GaAs/AlAsP (43.75% P) heterojunction (substrate: Ge(110)) / ML-HSE06 + SOC (remark: this method failed a lab check) / valence-band offset (GaAs minus AlAs0.5625P0.4375) 0.74 eV
RuWV2 (Fm-3m) / ML-DFT-r2SCAN / bulk modulus B 274 GPa
Be3Fe11Cu3O22 (R3) / ML-r2SCAN+U / m_h* 5.5 m₀
non-crystalline Si18.8B13.1Zr3.6O64.5 / ML-r2SCAN+rVV10 (remark: a learned potential made the glass) / elastic modulus 48.7 GPa
Zn0.1875Mg0.8125S0.1875Se0.8125/GaAsP (50% P) heterojunction (substrate: InP(001)) / ML-HSE06 + SOC (remark: this method failed a lab check) / conduction-band offset (GaAs0.5P0.5 minus Zn0.1875Mg0.8125S0.1875Se0.8125) -0.41 eV
Ta2CuO6 (P312) / ML-DFT-HSE06 / predicted bandgap 3.45 eV
Ta3HfN6 (P2_1/m), (20-1) face / ML-DFT-r2SCAN / E_vac − E_F 4.52 eV
Pt4Y2Tm3 (P2_1/c) / ML-DFT-r2SCAN (remark: 4f levels left out) / predicted bandgap 0.00 eV
non-crystalline La24.6Te11In2.3O62.2 / ML-r2SCAN+rVV10 (remark: a learned potential made the glass) / elastic modulus 62 GPa
Cu2Mg2Ca3P4 (P-3m1), (10-11) face, from the bulk band edges / ML-DFT-HSE06 / ionization potential (IP) 3.13 eV
V2Ga5 in contact with AlSb(001) / ML-r2SCAN with HSE06 band edges (remark: this method failed a lab check) / φ_Bn 1.02 eV
InIrSr2 (C2) / ML-DFT-r2SCAN / enthalpy of formation -0.38 eV/atom